Estimated by a model fitted to DFT

* P6/mmm MgB2(0001) on Fm-3m YSe(100): ML-r²SCAN+rVV10 work of separation 2.83 J m⁻²
* orthorhombic YGe(010) on tetragonal Zr3Te(101): ML-r²SCAN+rVV10 work of separation 2.06 J m⁻²
* P4/nmm CaHCl(001) on P212121 As2O5(100): ML-r²SCAN+rVV10 work of separation 0.87 J m⁻²
* Fm-3m Co2MnSi(111) on Pnma ZrPtGe(001): ML-r²SCAN+rVV10 work of separation 4.46 J m⁻²
* Im-3m Na(110) on Fm-3m Cs2SnCl6(110): ML-r²SCAN+rVV10 (remark: this method failed a lab check: work of separation) work of separation 1.16 J m⁻²
* pyrochlore Bi2Ru2O7(111) on monoclinic Co2Al9(101): ML-r²SCAN+rVV10 work of separation 3.19 J m⁻²
* orthorhombic SrSnO3(001) on cubic BaO(100): ML-r²SCAN+rVV10 work of separation 0.73 J m⁻²
* Pm-3m BaNbO3(111) on R-3m Sb(0001): ML-r²SCAN+rVV10 work of separation 1.48 J m⁻²
* hexagonal NiSb(10-11) on cubic RhSi(110): ML-r²SCAN+rVV10 work of separation 2.29 J m⁻²
* trigonal TiSe2(0001) on cubic CdS(100): ML-r²SCAN+rVV10 (remark: this method failed a lab check: work of separation) work of separation 0.33 J m⁻²
* orthorhombic BiTi8O7(010) on cubic MgSe(100): ML-r²SCAN+rVV10 (remark: this method failed a lab check: work of separation) work of separation 0.77 J m⁻²
* orthorhombic Nb2C(100) on rhombohedral RbNdS2(10-11): ML-r²SCAN+rVV10 (remark: this method failed a lab check: work of separation) work of separation 1.21 J m⁻²
* orthorhombic Ag3Sn(001) on tetragonal WSi2(101): ML-r²SCAN+rVV10 work of separation 1.88 J m⁻²
* Cmcm Pd3S(111) on P4/mmm TaRu(110): ML-r²SCAN+rVV10 work of separation 4.28 J m⁻²
* cubic In2O3(110) on rhombohedral ZnTiO3(10-14): ML-r²SCAN+rVV10 work of separation 1.6 J m⁻²
* cubic InSb(110) on orthorhombic GeSe(100): ML-r²SCAN+rVV10 work of separation 0.29 J m⁻²